| Crystal | Space group | Theory | Average electron effective mass [m_0] |
|---|---|---|---|
| V15SbSi8O56 | R3 | ML-r2SCAN meta-GGA | 9.2 |
| HgZnSe2 | Cm, no. 8 | ML-r2SCAN+rVV10 | 0.062 |
| Na2YWO4(AsO4) | Ibca, no. 73 | ML-r2SCAN meta-GGA | 1.69 |
| Na3LiSb2O7 | C2221, no. 20 | ML-r2SCAN meta-GGA | 0.45 |
| Cs2LiAg3F12 | R-3, no. 148 | ML-r2SCAN meta-GGA | 17.3 |
| Rb5Na5Li2Ag3P5 | P1, no. 1 | ML-r2SCAN+rVV10 | 0.32 |
| Na2MgSiO4 | Pca21 | ML-r2SCAN meta-GGA | 0.47 |
| SrSnWO6 | P-31c, no. 163 | ML-r2SCAN meta-GGA | 0.94 |
| Ra6Hf5TiO18 | Cmcm, no. 63 | ML-r2SCAN meta-GGA | 1.82 |
| Cs2NaMg2H7 | I4/mmm, no. 139 | ML-r2SCAN meta-GGA | 0.54 |
| Ba2CrNpSe6 | C2/m, no. 12 | ML-r2SCAN meta-GGA | 2.23 |
| Gd2CuScSe5 | Cmc21, no. 36 | ML-r2SCAN meta-GGA | 0.68 |
| KRb2Tl12Cl15 | P21 | ML-r2SCAN+rVV10 | 0.77 |
| C13H7Br2FO2 | P21, no. 4 | ML-r2SCAN+rVV10 | 6.5 |
| SnP2Se6 | R3, no. 146 | ML-r2SCAN+rVV10 | 0.261 |
| C10H8CoN8O2 | P-1, no. 2 | ML-r2SCAN+rVV10 | 11.8 |